Surrogate-model predictions

Compound, Theory, Remark, W_sep [J/m2]
Im-3m Ta(100) deposited on Fm-3m PbTe(111), ML-r²SCAN+rVV10, this method failed a lab check: work of separation, 2.49
Pm-3m CoGa(110) deposited on Fd-3m Ge(110), ML-r²SCAN+rVV10, this method failed a lab check: work of separation, 2.19
R-3c RhF3(0001) deposited on Pnnm FeP2(010), ML-r²SCAN+rVV10, -, 2.44
P4_2/mnm CrO2(100) deposited on P-31m Ta2N(11-2-1), ML-r²SCAN+rVV10, -, 3.24
P6_3/mmc Hf(10-10) deposited on Pm-3m Sr3SnO(100), ML-r²SCAN+rVV10, -, 2.17
P-62m Pt2Ge(10-10) on Pbcn Rh2O3(100), ML-r²SCAN+rVV10, this method failed a lab check: work of separation, 2.07
Fm-3m ScSe(100) on I41/a BaWO4(112), ML-r²SCAN+rVV10, this method failed a lab check: work of separation, 0.82
I4/mmm TiAl3(001) deposited on Fm-3m Fe3Si(110), ML-r²SCAN+rVV10, -, 3.73